Estimates, from a fitted model

Columns: ML-estimated phononic thermal conductivity [W/(m K)]; ML-estimated thermal conductivity k [W/(cm K)]
SrFe2Sb2: 2.66, 0.0216
Cu0.58Ag0.42InTe2: 2.04, 0.0183
CeIrSn2: 2.65, 0.106
Hf4.3Fe0.7Si: 8.0, 0.062
BaGaAlSe4: 1.49, 0.0117
CePtIn3.7Zn0.3: 1.83, 0.186
MgAg2SiSe4: 0.392, 0.00399
PdRhBi: 2.08, 0.142
Cr5Ge3: 2.62, 0.0267
Dy0.66In5La0.34Rh: 2.47, 0.429
Nb0.8CoSb0.9H0.1: 4.28, 0.065
Ag3SnRh7: 4.92, 0.257
SnIn2Te4: 0.63, 0.0065
Fe4Mo0.368P12.04Ta0.552: 9.1, 0.083
Sr0.864Eu0.096Ni4Sb11.94 (Im-3, cubic): 1.77, 0.071
GeSeS: 2.84, 0.0322
ZnSb2S: 2.28, 0.0271
ErPdSb: 4.98, 0.0268
La4FeCd: 1.15, 0.0073
Mn2ZnSb2 (P-3m1, trigonal): 2.19, 0.0301
TiSbRh: 15.1, 0.143
HfCuN: 10.3, 0.240
Ge2Os: 4.86, 0.061
DyRhAs: 3.21, 0.066